| Crystal | Method | Remark | Density [g/cm³] |
|---|---|---|---|
| a-In0.7Zn0.25La0.05O1.375 | ML-r2SCAN+rVV10 | a learned potential made the glass | 6.6 |
| a-Zr0.73Zn0.16Te0.06Nb0.05O1.865 | ML-r2SCAN+rVV10 | a learned potential made the glass | 5.5 |
| a-Ta0.83Si0.17O2.42 | ML-r2SCAN+rVV10 | a learned potential made the glass | 6.6 |
| amorphous hafnium zirconium oxynitride (Zr/(Hf+Zr) = 0.33, N/(N+O) = 0.85) | ML-r2SCAN+rVV10 | a learned potential made the glass | 8.8 |
| a-Fe0.12Te0.14Se0.74 | ML-r2SCAN+rVV10 | a learned potential made the glass | 4.6 |
| a-Mg0.12Sb0.17Te0.3S0.41 | ML-r2SCAN+rVV10 | a learned potential made the glass | 4.4 |
| a-Zn0.57Sr0.25Si0.18O1.18 | ML-r2SCAN+rVV10 | a learned potential made the glass | 4.6 |
| a-Ca0.19Te0.46S0.35 | ML-r2SCAN+rVV10 | a learned potential made the glass | 4.5 |
| a-Co0.33Te0.4Se0.27 | ML-r2SCAN+rVV10 | a learned potential made the glass | 5.9 |
| a-Ga0.59As0.1Te0.2S0.11 | ML-r2SCAN+rVV10 | a learned potential made the glass | 5.1 |
| a-Al0.63Hf0.37O1.685 | ML-r2SCAN+rVV10 | a learned potential made the glass | 6.0 |
| a-Si0.91K0.09O1.87 | ML-r2SCAN+rVV10 | a learned potential made the glass | 2.2 |
| amorphous Ti84Ta16 oxide | ML-r2SCAN+rVV10 | a learned potential made the glass | 4.7 |
| a-Ti0.77S0.23 | ML-r2SCAN+rVV10 | a learned potential made the glass | 4.6 |
| amorphous 73.6Y2O3·18.2HfO2·8.2Al2O3 | ML-r2SCAN+rVV10 | a learned potential made the glass | 5.5 |
| amorphous Fe0.54Ga0.23P0.23 alloy | ML-DFT (r2SCAN) | a learned potential made the glass | 6.9 |